Estimated by a model fitted to DFT

Formula, Space group, System, Theory, Result
α-quartz SiO2, -, diffusing Cu interstitials in the +2 charge state, surrogate HSE06, energy barrier for diffusion (excluding formation) 0.1 eV
TiN, Fm-3m, "Ca migration by the vacancy mechanism, rock-salt, on Ti's site, paired with a vacancy of Ti", ML-estimated r2SCAN, migration barrier 3.82 eV
BN, -, "Ru_i(+2), zinc-blende", ML-estimated r2SCAN, long-range migration barrier 3.27 eV
silicon, -, "Se_Si–V_Si pair, q = -2", estimated r2SCAN, activation energy for migration 1.77 eV
Cu2O, Pn-3m, "+3 state of interstitial Ti, cuprite", surrogate HSE06, energy barrier for diffusion (excluding formation) 0.74 eV
Si3N4, P63/m, "Te migration by the vacancy mechanism, β-phase, on N's site, paired with a vacancy of N, charge +2", ML-predicted HSE06, activation energy for migration 5.22 eV
HfO2, -, "interstitial Pd in charge state +3, polar orthorhombic", ML-HSE06, energy barrier for diffusion (excluding formation) 2.8 eV
Y3Al5O12, Ia-3d, "As migration by the interstitial mechanism, garnet, charge +3", ML-estimated r2SCAN, kinetic barrier to long-range diffusion 1.25 eV
Si2N2O, Cmc21, "interstitially diffusing Cd in charge state 0, orthorhombic", ML-r2SCAN, rate-limiting migration barrier 0.61 eV
ZnSe, F-43m, "interstitial I atoms carrying total charge +1, zinc-blende", ML-predicted HSE06, kinetic barrier to long-range diffusion 0.84 eV
TiO2, -, "Ta interstitial in the +2 charge state, anatase", ML-predicted r2SCAN, migration barrier 1.74 eV
ZnS, F-43m, "interstitially diffusing Hf [+2], zinc-blende", ML-HSE06, long-range migration barrier 1.48 eV
orthorhombic YF3, -, +3 state of the La interstitial, estimated HSE06, migration enthalpy 2.02 eV
Sc2O3, Ia-3, "hafnium hopping via vacancies, bixbyite, on Sc's site, paired with a vacancy of Sc, charge -2", ML-estimated HSE06, long-range migration barrier 3.18 eV
AlN, -, "Cd_Al–V_Al pair in the -4 charge state, wurtzite", ML-predicted r2SCAN, rate-limiting migration barrier 2.39 eV
ZnTe, F-43m, "interstitial Hf diffusion, zinc-blende, charge +1", ML-HSE06, hopping barrier for long-range diffusion 1.68 eV
BAs, -, "H_int in charge state -1, zinc-blende", ML-estimated r2SCAN, activation energy for migration 1.1 eV
4H-SiC, -, Mo substituting C and migrating via a C vacancy with charge -2, ML-r2SCAN, long-range migration barrier 4.16 eV
Y2O3, Ia-3, "Ar migration by the interstitial mechanism, bixbyite, charge 0", estimated HSE06, migration enthalpy 1.23 eV
tetragonal ZrO2, -, +5 state of the Bi interstitial, estimated r2SCAN, hopping barrier for long-range diffusion 2.84 eV
LaAlO3, R-3c, "0 state of Ag in interstitial configuration, rhombohedral", ML-estimated r2SCAN, energy barrier for diffusion (excluding formation) 1.23 eV
Mo, Im-3m, "Mo-site Be with an adjacent Mo vacancy, bcc", surrogate r2SCAN, migration barrier 1.27 eV
ZnO, -, "Mo in interstitial configuration in the +4 charge state, wurtzite", ML-estimated HSE06, migration barrier 1.41 eV
GaSb, F-43m, "Hf on the Ga site paired with a Ga vacancy [0], zinc-blende", ML-estimated HSE06, activation energy for migration 2.02 eV
Al, -, "diffusing O interstitials, fcc", estimated r2SCAN, migration barrier 0.94 eV
InGaAs2, P-4m2, "+1 state of F on the As site paired with a As vacancy, ordered zinc-blende", ML-estimated r2SCAN, diffusion barrier 2.31 eV
HfSiO4, I41/amd, "C interstitial with charge 0, zircon-type", ML-r2SCAN, migration barrier 1.67 eV
GaP, -, "substitutional Se on the P sublattice diffusing with a P vacancy [+2], zinc-blende", surrogate HSE06, hopping barrier for long-range diffusion 2.83 eV
Ge, -, "Pd atom at an interstitial site in charge state +1, diamond-cubic", estimated HSE06, migration energy 0.13 eV
fluorite CaF2, -, Au(i) [+3], surrogate r2SCAN, rate-limiting migration barrier 2.25 eV
SnO2, -, "Fe on the Sn site paired with a Sn vacancy with charge -3, rutile", ML-estimated HSE06, migration energy 2.77 eV
SiGe, F-43m, "interstitially diffusing B, q = +3, ordered zinc-blende", ML-estimated HSE06, hopping barrier for long-range diffusion 0.59 eV